Neural-network predictions for materials that may not exist.

BaP2TeO8 (space group R32), O-site vacancy by ML-r2SCAN with HSE06 band edges (remark: further charges may be stable) -> transition level above valence band (+1/0) 2.19 eV